Estimates for ideal, clean interfaces

ML-r²SCAN+rVV10 gives the hexagonal Ti₂InN (0001)/full-Heusler Co₂FeAl (111) interface a work of separation of 4.99 J/m².
ML-r²SCAN+rVV10 predicts that the hexagonal Zr (10-10)/rhombohedral KErTe₂ (10-11) interface (remark: this method failed a lab check: work of separation) has a work of separation of 1.21 J/m².
ML-r²SCAN+rVV10 predicts that Pm-3m Cu3Au(110) on Pnnm Pd2B(010) has a work of separation of 2.93 J/m².
ML-r²SCAN+rVV10 gives the Ce (111)/Si-terminated A15-type Mo₃Si (110) interface (remark: this method has passed no lab check, and failed one on pairs that react) a work of separation of 3.26 J/m².
ML-r²SCAN+rVV10 predicts that the hexagonal Ta₄AlC₃ (0001)/tetragonal Hf₂Ge (211) interface has a work of separation of 4.37 J/m².
ML-r²SCAN+rVV10 predicts that the hexagonal Sr (10-10)/cubic TaN (100) interface has a work of separation of 1.08 J/m².
ML-r²SCAN+rVV10 predicts that the β-DyH₂ (110)/scheelite-type CaZnF₄ (001) interface (remark: this method failed a lab check: work of separation) has a work of separation of 1.18 J/m².
ML-r²SCAN+rVV10 predicts that C2/c Ta6S(001) on Pnma NiGe(101) has a work of separation of 4.72 J/m².
ML-r²SCAN+rVV10 gives I4/mmm NbPd3(112) on P21/c Sr2B2O5(101) (remark: this method failed a lab check: work of separation) a work of separation of 1.07 J/m².
ML-r²SCAN+rVV10 predicts that the monoclinic BiSe₂ (100)/cubic CsCl (100) interface has a work of separation of 0.3 J/m².
ML-r²SCAN+rVV10 gives the cubic ZrRh₃ (110)/monoclinic TaSe₃ (001) interface a work of separation of 2.24 J/m².
ML-r²SCAN+rVV10 gives the cubic SrMg (100)/cubic BaSnO₃ (110) interface (remark: this method failed a lab check: work of separation) a work of separation of 2.35 J/m².
ML-r²SCAN+rVV10 predicts that the orthorhombic YGe₃ (001)/cubic Ge (111) interface (remark: this method failed a lab check: work of separation) has a work of separation of 1.98 J/m².
ML-r²SCAN+rVV10 gives the La (001)/rock salt-type KCl (110) interface (remark: this method failed a lab check: a work of adhesion's change between two substrates) a work of separation of 0.59 J/m².
ML-r²SCAN+rVV10 gives the orthorhombic PdGe (011)/tetragonal Ta₂B (101) interface a work of separation of 3.95 J/m².
ML-r²SCAN+rVV10 predicts that the A15 Cr₃Si (100)/face-centered cubic Rh (111) interface has a work of separation of 5.4 J/m².
ML-r²SCAN+rVV10 gives the A15 W (100)/cubic ScPd₃ (100) interface a work of separation of 4.4 J/m².
ML-r²SCAN+rVV10 gives the cubic LaPb₃ (100)/tetragonal SrMoO₄ (001) interface (remark: this method failed a lab check: work of separation) a work of separation of 0.74 J/m².
ML-r²SCAN+rVV10 gives the fluorite-type PtIn₂ (111)/cubic GaP (111)B interface (remark: this method failed a lab check: work of separation) a work of separation of 1.67 J/m².
ML-r²SCAN+rVV10 gives P-3m1 MgBe2N2(0001) on F-43m BN(111)A a work of separation of 1.83 J/m².
ML-r²SCAN+rVV10 predicts that the cubic YP (100)/monoclinic CuAl (001) interface has a work of separation of 1.78 J/m².
ML-r²SCAN+rVV10 gives the rutile-type IrO₂ (100)/hexagonal NbB₂ (10-11) interface a work of separation of 3.72 J/m².
ML-r²SCAN+rVV10 predicts that the cubic YPt₃ (111)/cubic V₃Si (111) interface has a work of separation of 4.06 J/m².
ML-r²SCAN+rVV10 predicts that Pm-3n Cr3Si(111) on Fm-3m LaSb(100) has a work of separation of 2.35 J/m².
ML-r²SCAN+rVV10 predicts that the body-centered cubic Li (110)/orthorhombic SrSi₆N₈ (110) interface (remark: this method failed a lab check: work of separation) has a work of separation of 2.8 J/m².
ML-r²SCAN+rVV10 predicts that the hexagonal Ru (10-10)/tetragonal Cu₂CdSiTe₄ (001) interface (remark: this method failed a lab check: work of separation) has a work of separation of 2.09 J/m².
ML-r²SCAN+rVV10 predicts that the ζ-Fe2N-type V₂C (110)/cubic Ar (110) interface (remark: this method failed a lab check: work of separation) has a work of separation of 0.22 J/m².
ML-r²SCAN+rVV10 gives the hexagonal Nb₃Te₄ (10-10)/SiC (110) (F-43m) interface (remark: this method failed a lab check: work of separation) a work of separation of 1.41 J/m².
ML-r²SCAN+rVV10 predicts that the Pb (001)/zircon-type ZrSiO₄ (101) interface (remark: this method failed a lab check: a work of adhesion's change between two substrates) has a work of separation of 0.76 J/m².
ML-r²SCAN+rVV10 predicts that the cubic LaPb₃ (110)/hexagonal Co (0001) interface has a work of separation of 2.27 J/m².
ML-r²SCAN+rVV10 predicts that the body-centered cubic Na (100)/hexagonal Ru (0001) interface has a work of separation of 1.49 J/m².
ML-r²SCAN+rVV10 gives C2/m Ga4GeO8(20-1) on P63/mmc BaAgP(0001) a work of separation of 1.02 J/m².